Estimates, from a fitted model

# ML-estimated thermal conductivity λ [W/mK]; ML-estimated highest zone-centre phonon frequency [cm⁻¹]; ML-estimated Young's modulus [gigapascals]
europium hafnate: 2.76, 733, 240
Sr₄NdFe₃O₁₀: 2.94, 712, 140
Ti₀.₄₄Nb₀.₅₆C: 39.0, 676, 512
Rh2O2.97C0.03: 16.2, 726, 240
Sm₂Zr₂Te₇: 0.76, 205, 60
NaSbWO₆: 4.73, 920, 140
ScKSiO4: 3.26, 981, 130
Mn4BeS5: 3.22, 477, 69
BeSb: 14.8, 447, 130
GePdSe₃: 4.53, 316, 34
NaGd(WO₄)₂: 2.93, 904, 100
KAg₅Te₃: 0.210, 169, 30
CsRb5Se3 [P42/mnm]: 0.99, 114, 16
TiCu3SnTe6: 1.21, 262, 47
CuCo₀.₁₈Sn₁.₈₂S₄: 1.30, 357, 67
CuCo₀.₅₈Sn₁.₄₂S₄: 1.01, 359, 79
Ti₄VS₈: 2.08, 394, 110
Rb3InSe3: 0.71, 206, 20
CsHS₀.₉₂Se₀.₀₈O₄: 0.96, 2153, 21
Fe4GdB3O10 [Cm]: 2.51, 1307, 130
barium zirconium selenide: 0.79, 258, 67
magnesium germanium diphosphide: 21.5, 404, 90
silver monohydride: 3.47, 1050, 52
SrMn₃SnS₉: 1.29, 401, 64
HgRuS₃: 2.09, 401, 90
Sr₆K₂Cr₂N₈O: 1.98, 939, 79
CsPr(WO₄)₂: 2.13, 933, 90
Cu₀.₄₅Na₀.₄₅K₀.₀₅InTe₂: 0.95, 202, 28
Au₃SnP₇: 3.07, 442, 120
Lu₄AlBiS₉: 0.86, 432, 80
Cr₂Te₂O₉: 11.2, 832, 230
DyPdIn: 12.9, 188, 90